Estimated by a model fitted to DFT

According to ML-estimated r2SCAN+rVV10, a film of silica(001) (P4_32_12) on tetragonal rubidium tetrafluoroaluminate (001) has a work of separation per unit area of 0.41 J/m².

At the ML-estimated r2SCAN+rVV10 level, a film of tetragonal CaZnF4(001) on tetragonal silver pertechnetate (001) shows a work of separation per unit area of 0.8 J/m².